# Surrogate-model predictions for known or invented materials (not calculations)

According to ML-r²SCAN, V<sub>Pb</sub><sup>×</sup> in Ga<sub>9</sub>Si<sub>3</sub>Te<sub>4</sub>Pb<sub>4</sub>Se<sub>12</sub> (#47) (in the lead-rich limit) has an E<sub>f</sub> of 1.0 eV. At the ML-r²SCAN level, Ba<sub>2</sub>Sn<sub>8</sub>Rh<sub>7</sub> (#5) (remark: without LO-TO splitting) shows a top zone-centre optical mode of 227 cm-1. According to an ML model of the study of adsorption in HSE06 (starting from r2SCAN's structures), VSi<sub>2</sub>O<sub>6</sub>(011) (#15) has a hybrid-DFT (HSE06) adsorption energy for *H of -1.2 eV. According to an ML model of a dielectric-dependent hybrid+SOC, β-AlIn<sub>0.25</sub>Ga<sub>0.75</sub>O<sub>3</sub>/β-AlGaO<sub>3</sub> grown on β-Al<sub>1.5</sub>Ga<sub>0.5</sub>O<sub>3</sub>(−201) (remark: this method failed a lab check) has a valence band step from β-AlGaO<sub>3</sub> to β-AlIn<sub>0.25</sub>Ga<sub>0.75</sub>O<sub>3</sub> of 0.2 eV. According to ML-HSE06+SOC, In0.6875Al0.3125As/Hg0.25Mg0.75S on GaAs(001) (remark: this method failed a lab check) has a valence band step from Hg<sub>0.25</sub>Mg<sub>0.75</sub>S to In<sub>0.6875</sub>Al<sub>0.3125</sub>As of 1.8 eV. According to ML-r²SCAN, Ga<sub>3</sub>Ge<sub>2</sub>As<sub>2</sub> (#146) has an intraband plasma frequency of 3.1 eV. At the ML-RPBE level, the (001) surface of CaGa4 (I4/mmm) shows an O adsorption energy (RPBE) of -0.7 eV. According to ML-r²SCAN, ordered PtSe<sub>0.25</sub>S<sub>0.75</sub> (#115) has a low-frequency dielectric constant of 14.